Estimates, from a fitted model

# ML-estimated thermal conductivity [W/m·K]
CaMgAsF, 3.58
Ho6H4O11, 2.48
Na0.8Ag0.2InTe2 (Pna21), 0.57
Cs₃AsS₃, 0.57
YSbTe₂O (P4/nmm), 1.35
CsGeTe₃, 0.59
AlGeSe₃, 2.08
CaFe₂B₂O₇, 6.7
K₄Lu₂PdW₄O₁₈, 1.57
CuFe0.96Sn1.04S4, 1.66
SrBiO(AsO4) (P-1), 1.70
Rb₃TeH (Pm3̄m), 0.93
Pr₃GaO₆, 2.52
BaLi2Mg4Si3, 2.28
Mg0.42Zn0.58S, 5.2
TaCl₃O, 1.06
Sr₀.₀₅Na₀.₉₅Cl, 4.09
LiRhF₄, 3.44
TiAgS₂, 0.93
KY(MoO₄)₂, 3.06
Nb1.07S1.8Te0.2 (R3m), 3.24
Ca₂Ga₅As₅, 3.63
Ag₀.₉₅Cu₀.₀₅In₅S₈, 2.61
Au₃YbS₃, 0.87
Gd3FeO6 (Cmc21), 3.29
Sc0.01Al0.99N, 73
Cs₃Fe₂I₆Cl₃, 0.58
RbMgBi, 2.57
BaAsPbS3Br, 0.54
Yb4Gd6Ga3Co3O24, 2.94
DyBiO₃, 1.49
MoHg₆O₆, 1.15